Rough figures, taken from calculations and perturbed at random

[approximate HSE06] HfZrO4 in Pc, strontium replacing a hafnium atom, an ordered alloy: transition level below conduction band (0/-2) = 4.77 eV